These calculated values have been blurred a little, so none is exact.

Here the top of the highest hop in which the guest moves for Zr-vacancy-assisted migration of Zr-site Y in tetragonal ZrO2 (P42/nmc, net charge -5) (remark: r2SCAN's barrier changed by -0.88 eV from the smaller supercell to the larger, so it may not be converged in the cell's size; The guest and the vacancy have formal charges of one sign, so they may repel, and be kept together only by the definition; With this defect the whole of the smaller supercell can distort from the tetragonal structure, and fall in r2SCAN by 0.9 eV; The lowest form's or the saddle's largest moves, in the smaller cell and then in HSE06, add up to over 0.8 Å, so HSE06's value is less sure) is given by approximate r2SCAN meta-GGA as 2.96 eV.
System: the junction between In0.5Al0.0625Ga0.4375As and In0.4375Al0.5625As0.9375Sb0.0625, coherently strained to (001)-oriented InP; functional: approximate HSE06+SOC; hole barrier from the first layer into the second: 0.4 eV.
Modelling a tetragonal TiAlN2(001) [rock salt (100)]/tetragonal manganese aluminum (101) junction with approximate r2SCAN+rVV10, one finds that the work of separation is 2.3 J/m².
What does approximate PBE0 give for the transition level above valence band (0/-1) of the (Al_Hf–Si_Hf) defect complex in HfZrO4 (Pc, ordered alloy phase)? about 1.57 eV.
Note that the approximate HSE06 hybrid DFT transition level below conduction band (+5/+2) for Mg on Ti's site next to N on O's site in anatase TiO2 (I41/amd) (remark: Mg_Ti–N_O(+5) has rearranged away from the named sites; Mg_Ti–N_O(+5) may not be converged) is about 1.59 eV.
Going by approximate HSE06+SOC, the hole barrier from the first layer into the second for the junction between InAs0.875Sb0.125 and gallium antimonide, coherently strained to (110)-oriented GaSb should be -0.21 eV.
The entry for the (Ca_Hf–Mg_Hf) defect complex in monoclinic HfO2 (remark: the host may rearrange around Ca_Hf–Mg_Hf(0); the host may rearrange around Ca_Hf(0)) records the approximate r2SCAN meta-GGA binding energy (positive if they attract) (Ca_Hf(0) + Mg_Hf(0) → Ca_Hf–Mg_Hf(0)) as about 1.0 eV.
The approximate HSE06 hybrid DFT number for the metastable transition level below conduction band (+1/0) of the (C_O–Sr_Zr) defect complex in baddeleyite (ZrO2) is 1.89 eV.
With the approximate HSE06 hybrid DFT functional, the binding energy (positive if they attract) (Ca_Zr(-2) + Cl_O(+1) → Ca_Zr–Cl_O(-1)) for the (Ca_Zr–Cl_O) defect complex in monoclinic ZrO2 (P21/c) works out to about 1.2 eV.
Going by approximate r2SCAN+rVV10, the unrelaxed work of separation for ML antimony telluride in contact with platinum(111) should be about 1.6 J/m².
Turning to a Σ11(332) grain boundary in Cu with S in hole 1 and C in hole 3 and its roomy atom taken out and S for its tight atom, the approximate r2SCAN meta-GGA segregation energy per defect amounts to about -0.5 eV.
Q: What is the approximate HSE06 hybrid DFT metastable transition level below conduction band (+1/0) for the (N_C–O_i) defect complex in 4H-SiC? A: 0.31 eV.
Modelling the (Zr_Si–O_i) defect complex in α-quartz SiO2 with approximate r2SCAN meta-GGA, one finds that the binding energy (positive if they attract) (Zr_Si(0) + O_i(-2) → Zr_Si–O_i(-2)) is 1.29 eV.
